Every entry in this file is a machine-learned estimate of what the listed functional would return, not a calculated or measured result. Some random noise has been added.

We report the estimated hybrid DFT (HSE06) Eb (energy cost of separating the pair) for neutral defects for Cd on Ge's site next to interstitial Pd in diamond-cubic Ge (Fd-3m) as 1.53 eV.
Estimated DFT (r2SCAN) puts the interfacial segregation energy (energy at the preferred interface site, taking the semiconductor interior as zero) for the O interstitial at the junction of a-Al0.6Si0.4O1.7 and Si(001) (remark: an idealized interface; a learned potential made the glass) at -1.2 eV.
The entry for Hf on Al's site next to interstitial Co in wurtzite AlN (P63mc) records the estimated hybrid DFT (HSE06) association energy (positive = bound) for neutral pair from neutral constituents as 0.2 eV.
With exchange and correlation described by estimated hybrid DFT (HSE06), the binding energy (positive if they attract) (between neutral defects) for Nb on Ge's site next to interstitial Au in zinc-blende SiGe (F-43m, an ordered alloy) is 3.02 eV.
Turning to an interface holding 1.08 ML of O between In(101) and HfN(001) (remark: not checked against measurements), the estimated DFT (r2SCAN) interfacial work of separation amounts to about 0.5 J m-2.
